Estimates for ideal, clean interfaces

## yttrium tetraboride (001)/monoclinic HZO (001) [ferroelectric hafnia (100)] junction
estimated r2SCAN+rVV10 results
remark: this method failed a lab check: work of separation
work of separation per unit area: 2.32 J m-2

## Mo5Ge3 (101)/tungsten mononitride (0001) junction
estimated r2SCAN+rVV10 results
work of separation per unit area: 5.54 J m-2

## lanthanum tristannide (110)/AlInAs2 (112) [zincblende (110)] junction
estimated r2SCAN+rVV10 results
remark: this method failed a lab check: work of separation
work of separation per unit area: 1.01 J m-2

## YNi2 (110)/trinickel silicide (110) junction
estimated r2SCAN+rVV10 results
work of separation per unit area: 5.01 J m-2

## tetragonal barium titanate (110)/tin(IV) fluoride (001) junction
estimated r2SCAN+rVV10 results
work of separation per unit area: 0.45 J m-2

## tantalum (110)/potassium bromide (100) junction
estimated r2SCAN+rVV10 results
remark: this method failed a lab check: work of separation
work of separation per unit area: 0.42 J m-2

## Pnma BaCu2Se2(001) on Pnma TlAgTe(001)
estimated r2SCAN+rVV10 results
work of separation per unit area: 0.92 J m-2

## copper (111)/Ca2AsI (10-11) junction
estimated r2SCAN+rVV10 results
remark: this method failed a lab check: work of separation
work of separation per unit area: 0.82 J m-2